{"formula": "CdYGaSe2S2", "sg": "P1, #1", "xc": "ML-DFT (r2SCAN)", "maximum longitudinal piezoelectric modulus e [C/m2]": 0.30}
{"formula": "LuAl3(BO3)4", "sg": "R32, #155", "xc": "ML-DFT (r2SCAN)", "maximum longitudinal piezoelectric modulus e [C/m2]": 0.87}
{"formula": "FeNiP2O7", "sg": "C2, #5", "xc": "ML-PBEsol+U", "maximum longitudinal piezoelectric modulus e [C/m2]": 0.63}
{"formula": "Ca2ZnSnGeAs4", "sg": "I-42d, #122", "xc": "ML-r²SCAN+rVV10 and r²SCAN", "maximum longitudinal piezoelectric modulus e [C/m2]": 0.54}
{"formula": "Sr2MgZr7Ge8Te22S7", "sg": "Cmc21, #36", "xc": "ML-r²SCAN+rVV10 and r²SCAN", "maximum longitudinal piezoelectric modulus e [C/m2]": 0.25}
{"formula": "Cs21K3Ga8Se24", "sg": "P21, #4", "xc": "ML-DFT (r2SCAN)", "maximum longitudinal piezoelectric modulus e [C/m2]": 0.11}
{"formula": "Ca4TiO6", "sg": "Cc, #9", "xc": "ML-DFT (r2SCAN)", "maximum longitudinal piezoelectric modulus e [C/m2]": 1.03}
{"formula": "SrMgAg2GeS5", "sg": "P-42m, #111", "xc": "ML-DFT (r2SCAN)", "maximum longitudinal piezoelectric modulus e [C/m2]": 0.29}